# Values estimated by a neural network for real and hypothetical materials (not simulated directly)

Within ML-r²SCAN, Cs₂PbSi (space group I4̄c2, No. 120) (at T = 300 K) is found to have a κL (isotopically pure) of 0.258 W/m·K.

a (012)-oriented ZnAl₂ surface (space group Pnma, No. 62) was studied in ML-r²SCAN, where its work function Φ equals 4.14 eV.

P-3m1 Ni2In3(01-11) on P-4m2 InGaSb2(001) [zincblende (100)] was studied in ML-r²SCAN+rVV10 (remark: this method failed a lab check), where its work of interfacial separation equals 1.25 J/m^2.

Within ML-r²SCAN+rVV10 with HSE06 band edges, FeP₂(010) contacted by Tl(0001) (remark: this method failed a lab check) is found to have an electron barrier height of 0.36 eV.